Estimates for ideal, clean interfaces

* P63/mcm Ti5Si3(10-10) on Immm RbO(011): ML-estimated r2SCAN+rVV10 (remark: this method failed a lab check: work of separation) ideal work of separation (W_sep) 0.5 J/m^2
* La3TaO7(001) on top of ZnGeAs2(100): ML-estimated r2SCAN+rVV10 ideal work of separation (W_sep) 1.2 J/m^2
* NbB(010) on top of Mo2C(111): ML-estimated r2SCAN+rVV10 ideal work of separation (W_sep) 4.9 J/m^2
* Pd(110) on top of TiGe2(111): ML-estimated r2SCAN+rVV10 ideal work of separation (W_sep) 4 J/m^2
* P6/mmm YGa2(0001) on P63/mmc NiAs(10-10): ML-estimated r2SCAN+rVV10 ideal work of separation (W_sep) 3 J/m^2
* hexagonal MoS2(0001) on top of KO(110): ML-estimated r2SCAN+rVV10 ideal work of separation (W_sep) 0.4 J/m^2
* Ti3AlN(100) on top of TaMoN(001): ML-estimated r2SCAN+rVV10 ideal work of separation (W_sep) 2.3 J/m^2
* CuSe2(001) on top of RuB2(100): ML-estimated r2SCAN+rVV10 ideal work of separation (W_sep) 2.1 J/m^2
* SrAg5(0001) on top of AcH2(111): ML-estimated r2SCAN+rVV10 ideal work of separation (W_sep) 1.5 J/m^2
* Cmc21 Rb2S3(010) on Pna21 MgGeN2(010): ML-estimated r2SCAN+rVV10 ideal work of separation (W_sep) 1 J/m^2
* YNi2(100) on top of CrB(111): ML-estimated r2SCAN+rVV10 ideal work of separation (W_sep) 3.8 J/m^2
* I4/m Zr5Te4(100) on Fm-3m PtIn2(110): ML-estimated r2SCAN+rVV10 ideal work of separation (W_sep) 0.9 J/m^2
* Ga(100) on top of NbC(100): ML-estimated r2SCAN+rVV10 ideal work of separation (W_sep) 1.3 J/m^2
* PtSi(100) on top of Li2CN2(101): ML-estimated r2SCAN+rVV10 (remark: this method failed a lab check: work of separation) ideal work of separation (W_sep) 0.8 J/m^2
* Pm-3n W(100) on Pm-3m TbHg(100): ML-estimated r2SCAN+rVV10 ideal work of separation (W_sep) 4.1 J/m^2
* WB2(0001) on top of Hf2Ge(112): ML-estimated r2SCAN+rVV10 ideal work of separation (W_sep) 4.6 J/m^2
* Pd(001) on an Al-terminated V2AlC(0001) substrate: ML-estimated r2SCAN+rVV10 (remark: this method has passed no lab check, and failed one on pairs that react) separation work 4.9 J/m^2
* CoSn2(100) on top of V2O5(001): ML-estimated r2SCAN+rVV10 (remark: this method failed a lab check: work of separation) ideal work of separation (W_sep) 0.9 J/m^2
* Mo3Ge(100) on top of MgCu2(100): ML-estimated r2SCAN+rVV10 ideal work of separation (W_sep) 3.7 J/m^2
* SrMg(110) on top of PrMg2(110): ML-estimated r2SCAN+rVV10 ideal work of separation (W_sep) 1.4 J/m^2
* LaCu2(0001) on top of KCl(100): ML-estimated r2SCAN+rVV10 (remark: this method failed a lab check: work of separation) ideal work of separation (W_sep) 0.3 J/m^2
* Cu(111) on top of Th3N4(0001): ML-estimated r2SCAN+rVV10 (remark: this method failed a lab check: work of separation) ideal work of separation (W_sep) 1.7 J/m^2
* K2PtCl6(111) on top of K3Sb(0001): ML-estimated r2SCAN+rVV10 ideal work of separation (W_sep) 0.6 J/m^2
* Pm-3m PdCu3(110) on Cmcm ScGe(111): ML-estimated r2SCAN+rVV10 ideal work of separation (W_sep) 2.8 J/m^2
* Pm-3m PaIr3(110) on Fm-3m PbS(100): ML-estimated r2SCAN+rVV10 (remark: this method failed a lab check: work of separation) ideal work of separation (W_sep) 2.3 J/m^2
* Ti(0001) on Sr-ended SrVO3(001) (cubic perovskite structure): ML-estimated r2SCAN+rVV10 (remark: this method has passed no lab check, and failed one on pairs that react) separation work 1.8 J/m^2
* P-4m2 Si3Ge(210) [diamond structure (310)] on P42/mnm MgH2(101): ML-estimated r2SCAN+rVV10 ideal work of separation (W_sep) 1.4 J/m^2
* TiRu(110) on top of V3Sb(110): ML-estimated r2SCAN+rVV10 ideal work of separation (W_sep) 4.7 J/m^2
* Cmcm ZrGe2(010) on I4/mmm Ba2ZrO4(001): ML-estimated r2SCAN+rVV10 (remark: this method failed a lab check: work of separation) ideal work of separation (W_sep) 0.9 J/m^2
* MgTe(10-10) on top of NiF2(100): ML-estimated r2SCAN+rVV10 ideal work of separation (W_sep) 0.5 J/m^2
* BaMoO3(100) on top of ScPO4(110): ML-estimated r2SCAN+rVV10 (remark: this method failed a lab check: work of separation) ideal work of separation (W_sep) 1 J/m^2
* LaRh2(100) on top of Ag(100): ML-estimated r2SCAN+rVV10 ideal work of separation (W_sep) 2.3 J/m^2